Surrogate-model predictions for real and hypothetical materials.

The (010) surface of POCl2F in Pnma was studied in ML-r²SCAN+rVV10, where its surface energy equals 0.09 J/m2.
NbOCl3 (niobium oxytrichloride) in P-42_1m (T = 300 K) was studied in ML-r²SCAN+rVV10, where its isotopically pure lattice thermal conductivity equals 2.06 W/(m K).
Within ML-r²SCAN+rVV10, Pbam Pb3O4 (100) covered by I4/mmm RbAgO (110) (remark: this method failed a lab check) is found to have a work of separation of 0.44 J/m².
Within ML-HSE06 with spin–orbit coupling, the junction between Ga0.0625Al0.9375As and Al0.25Ga0.75As0.625Sb0.375, (001) orientation, at the in-plane lattice constant of Al0.375Ga0.625As (remark: this method failed a lab check) is found to have a hole barrier from the first layer into the second of -1.00 eV.
MnSn in P6/mmm was studied in ML-GGA-PBEsol, where its resistivity at 300 K equals 50 μΩ cm.
Within ML-GGA-PBEsol, the (100) surface of Ba3CaSi2 in P21/m is found to have a work function of 1.90 eV.
Within an ML model of a dielectric-dependent hybrid with spin–orbit coupling, the junction between KTaO3 and SrTi0.75Hf0.25O3, (001) orientation, at the in-plane lattice constant of SrZr0.75Ge0.25O3 (remark: this method failed a lab check) is found to have an electron barrier from the first layer into the second of 0.07 eV.
Within ML-r²SCAN with HSE06 band edges, an Ir/4H-SiC (000-1) Schottky junction (remark: this method failed a lab check) is found to have an electron barrier of 1.08 eV.
Within ML-r²SCAN+rVV10 with HSE06 band edges, Fm-3m K2Te (111) contacted by Fm-3m TaC (100) (remark: this method failed a lab check) is found to have an electron barrier of 0.92 eV.
amorphous B56Zn44 oxide was studied in ML-r²SCAN+rVV10 (remark: a learned potential made the glass), where its Young's modulus equals 66 GPa.
Within ML-r²SCAN+rVV10 with HSE06 band edges, Fm-3m PbSe (111) contacted by Fd-3m TiW (111) [bcc (111)] (remark: this method failed a lab check) is found to have an electron barrier of -0.39 eV.
RuAl on AlN(000-1) was studied in ML-r²SCAN with HSE06 band edges (remark: this method failed a lab check), where its electron barrier equals 2.84 eV.
Within ML-r²SCAN+rVV10 with HSE06 band edges, an Ia-3 Dy2O3 (110)/P-42_1m BaTe3 (001) stack (remark: 4f levels left out) is found to have a valence offset (film less substrate) of -1.38 eV.
a PdCu/Si (001) Schottky junction, with Li segregated at the interface was studied in ML-r²SCAN, where its interface energy equals -0.99 J/m².
Within ML-r²SCAN, CsNa2Ti30Mo6N39 in P-3 is found to have a formation energy of -1.61 eV/atom.
A dilute Zr solute in W in Im-3m was studied in ML-r²SCAN, where its heat of solution from its element equals 0.12 eV.